# Properties predicted by machine learning for materials that may not exist (not first-principles results)

- monoclinic S4 Si1 Sn1 Sr1 (P2$_{1}$/m), Sb at the Sn position: ML-HSE06 (remark: further charges may be stable) (+1/0) charge transition level above the VBM 1.95 eV
- orthorhombic Mn1 O4 Si1 Zn1 (Cmcm): ML-r²SCAN+U (remark: without LO-TO splitting) top zone-centre optical mode 957 cm-1
- amorphous Al87Hf8Ba5 oxide: ML-r²SCAN+rVV10 (remark: a learned potential made the glass) mass density 3.97 g/cm^3
- tetragonal Co-Ag compound Co$_{2}$Ag (I4/mmm), neutral Ag-site vacancy, Ag-rich chemical potentials: ML-r2SCAN formation enthalpy 0.90 eV
- Ti$_{0.52}$Lu$_{0.36}$Nb$_{0.12}$O$_{1.88}$ glass: ML-r2SCAN (remark: a learned potential made the glass) static dielectric constant 22.7
- Rb3USn6Bi2S16 (P1): ML-r²SCAN+rVV10 electron band mass 3.9 m₀
- Fm-3m TaN(100) on R-3m Cs2O(0001): ML-r²SCAN+rVV10 with HSE06 band edges (remark: this method failed a lab check) n-type Schottky barrier 1.67 eV
- triclinic ordered K$_{0.125}$Rb$_{0.5}$Li$_{0.375}$I (100) surface (P1): ML-r2SCAN surface energy 0.13 J/m2